Estimated by a model fitted to DFT

{"compound": "MoB(001)/Zn(0001) interface", "method": "ML-estimated r²SCAN+rVV10", "work of separation [J/m²]": 2.5}
{"compound": "Ti₂GaC(0001)/Ti₆O(0001) interface", "method": "ML-estimated r²SCAN+rVV10", "work of separation [J/m²]": 4.6}
{"compound": "SiO₂(001) (P4₁2₁2)/BeS(110) interface", "method": "ML-estimated r²SCAN+rVV10", "work of separation [J/m²]": 1.4}
{"compound": "BaWO₄(001)–Bi(0001) interface", "method": "ML-estimated r²SCAN+rVV10", "remark": "this method failed a lab check: a work of adhesion's change between two substrates", "work of separation [J/m²]": 0.3}
{"compound": "Ti₂O₃(011̄2)/SrHg(111) interface", "method": "ML-estimated r²SCAN+rVV10", "work of separation [J/m²]": 1.1}
{"compound": "LiCl(110)–Al(111) interface", "method": "ML-estimated r²SCAN+rVV10", "remark": "this method failed a lab check: a work of adhesion's change between two substrates", "work of separation [J/m²]": 0.3}
{"compound": "YPo(100)/NiSb(101̄0) interface", "method": "ML-estimated r²SCAN+rVV10", "work of separation [J/m²]": 1.4}
{"compound": "Nb₂Se(001)/Tm(0001) interface", "method": "ML-estimated r²SCAN+rVV10", "work of separation [J/m²]": 2.4}
{"compound": "LiGa(111)/Pt₃Si(111̄) interface", "method": "ML-estimated r²SCAN+rVV10", "work of separation [J/m²]": 2.4}
{"compound": "LaNi₂(100)/Fe₃Al(100) interface", "method": "ML-estimated r²SCAN+rVV10", "work of separation [J/m²]": 3.2}
{"compound": "Fd-3m LiGa(110) on Imma BaPbO3(121)", "method": "ML-estimated r²SCAN+rVV10", "remark": "this method failed a lab check: work of separation", "work of separation [J/m²]": 3.4}
{"compound": "cubic C(100)/CoAsS(100) interface", "method": "ML-estimated r²SCAN+rVV10", "work of separation [J/m²]": 3.5}
{"compound": "Fm-3m GeTe(110) on Pm-3m ScF3(110)", "method": "ML-estimated r²SCAN+rVV10", "work of separation [J/m²]": 0.4}
{"compound": "CoPt(001)/V₃B₄(001) interface", "method": "ML-estimated r²SCAN+rVV10", "work of separation [J/m²]": 4.7}
{"compound": "Pt(100)/Pb(111) interface", "method": "ML-estimated r²SCAN+rVV10", "work of separation [J/m²]": 3.3}
{"compound": "Ni₂B(110)/CaAgAs(101̄0) interface", "method": "ML-estimated r²SCAN+rVV10", "remark": "this method failed a lab check: work of separation", "work of separation [J/m²]": 2.9}
{"compound": "Si₂N₂O(100)/SiGe(110) interface", "method": "ML-estimated r²SCAN+rVV10", "work of separation [J/m²]": 2.9}
{"compound": "P21/c SrNb2O6(010) on R3m RbIO3(11-20)", "method": "ML-estimated r²SCAN+rVV10", "work of separation [J/m²]": 0.9}
{"compound": "PtF₄(110)/La₂Pd₂O₅(100) interface", "method": "ML-estimated r²SCAN+rVV10", "work of separation [J/m²]": 2.4}
{"compound": "BaZnO₂(101̄0)/Al₅C₃N(0001) interface", "method": "ML-estimated r²SCAN+rVV10", "work of separation [J/m²]": 1.8}
{"compound": "ZrSi₂(010)/Ba₂BiSbO₆(112̄0) interface", "method": "ML-estimated r²SCAN+rVV10", "remark": "this method failed a lab check: work of separation", "work of separation [J/m²]": 2.9}
{"compound": "P63/mmc Ru2B3(10-11) on Pnma NiGe(001)", "method": "ML-estimated r²SCAN+rVV10", "work of separation [J/m²]": 3}
{"compound": "LaZn₅(112̄1)/CaTi₂O₄(010) interface", "method": "ML-estimated r²SCAN+rVV10", "work of separation [J/m²]": 1.7}
{"compound": "ThN(100)/Na₂HgO₂(001) interface", "method": "ML-estimated r²SCAN+rVV10", "remark": "this method failed a lab check: work of separation", "work of separation [J/m²]": 2.8}
{"compound": "K(100)/Pt(100) interface", "method": "ML-estimated r²SCAN+rVV10", "work of separation [J/m²]": 2}
{"compound": "Fm-3m LaS(100) on Pm-3m Cu3Au(100)", "method": "ML-estimated r²SCAN+rVV10", "work of separation [J/m²]": 1.8}
{"compound": "Li₂PdO₂(001)/In₆S₇(001) interface", "method": "ML-estimated r²SCAN+rVV10", "work of separation [J/m²]": 0.6}
{"compound": "HfRu(100)/Tc(101̄0) interface", "method": "ML-estimated r²SCAN+rVV10", "work of separation [J/m²]": 4.9}
{"compound": "Ti(101̄1)/La₂O₂Te(101) interface", "method": "ML-estimated r²SCAN+rVV10", "remark": "this method failed a lab check: work of separation", "work of separation [J/m²]": 1.4}
{"compound": "Sr(101̄1)/PdSi(111) interface", "method": "ML-estimated r²SCAN+rVV10", "work of separation [J/m²]": 2}
{"compound": "Pm-3m MgAg(111) on Fm-3m AcH2(111)", "method": "ML-estimated r²SCAN+rVV10", "work of separation [J/m²]": 1.4}
{"compound": "CoGa₃(100)/Cu(111) interface", "method": "ML-estimated r²SCAN+rVV10", "work of separation [J/m²]": 2.6}